# Properties predicted by machine learning for materials that may not exist (not first-principles results)

When In0.75Al0.25As0.8125P0.1875/In0.75Al0.25P on InP(001) is calculated with ML-HSE06+SOC (remark: this method failed a lab check), the valence band lineup (first layer measured from the second layer) is 0.33 eV.
We ran ML-r2SCAN+rVV10 on the (0001) surface of Rb3KFe2O8 (space group P-3m1) and found that its E_vac − E_VBM is 4.37 eV.